Estimated by a model fitted to DFT

{"formula": "diamond-cubic Ge", "sg": "Fd-3m", "case": "Sb on Ge's site next to interstitial K", "xc": "ML-predicted hybrid DFT (HSE06)", "remark": "shallow levels aren't counted", "E(0/2+) - E_VBM [eV]": 0.66}
{"formula": "HfO2", "sg": "Pca21", "case": "P on Hf's site next to Sn on Hf's site", "xc": "ML-hybrid DFT (HSE06)", "remark": "shallow levels aren't counted", "E(5-/3-) - E_VBM [eV]": 5.35}